At the ML-r2SCAN level, monoclinic AlInO12Rb2Si3Zn2 (space group C2/c) shows a hole effective mass of 6.3 m0.
According to ML-r²SCAN+rVV10 with HSE06 band edges, P4/nmm SrTiN2(001) on P-4m2 Si3Ge(112) [diamond structure (110)] has a valence band offset of the film with respect to the substrate of -0.55 eV.
According to ML-r²SCAN+rVV10 with HSE06 band edges, a Te self-interstitial in monoclinic AgCaTe3Y (space group P21/m) (remark: further charges may be stable) has a (1+/0) charge transition level above the VBM of 0.19 eV.
According to ML-r2SCAN, a neutral vacancy on the O sublattice in orthorhombic O11Ta2Te2 (space group Pnma) (O-rich) has a defect formation energy of 2.09 eV.
At the ML-r²SCAN+rVV10 level, monoclinic AgCuSTe (010) (space group Cc) shows an ionization potential of 5.11 eV.
At the ML-r²SCAN+U level, orthorhombic MgO4PbSr (space group Imma) shows a hole effective mass of 2.56 m0.
At the ML-r2SCAN level, amorphous germanium-tellurium-sulfur (30 at.% Ge, 46 at.% Te and 24 at.% S) (remark: a learned potential made the glass) shows a static relative permittivity ε_r of 17.4.
At the ML-r²SCAN+rVV10 level, tetragonal BiLiSe2 (space group P41212) shows a compression modulus of 38.1 GPa.
According to ML-r²SCAN+rVV10, amorphous B66Si24Hf10 oxide (remark: a learned potential made the glass) has a density of 2.67 g/cm^3.
At the ML-r2SCAN level, amorphous Si32.3Ca5.7O45.2N16.7 (remark: a learned potential made the glass) shows a static relative permittivity ε_r of 6.55.
According to ML-r2SCAN, monoclinic Au2MgPd8 (010) (space group C2/m) has a work function Φ of 4.94 eV.
According to ML-r2SCAN, HgNi5O6 (space group P31m) has an optical dielectric constant calculated with r2SCAN of 6.98.
At the ML-r2SCAN level, monoclinic BaBiSe3 (space group P21) (remark: without LO-TO splitting) shows a maximum zone-center phonon frequency (no LO-TO splitting) of 215 cm-1.
At the ML-HSE06 level, orthorhombic CuLiO8Pu2 (space group Pmn21) shows a predicted bandgap of 1.76 eV.
According to ML-r2SCAN, the interface between ZrGe and InAs(110) has an interface energy E_int of 0.49 J/m^2.
According to ML-r²SCAN+rVV10, trigonal Br6CrLiTl2 (space group P-3m1) has a heat of formation of -1.15 eV atom⁻¹.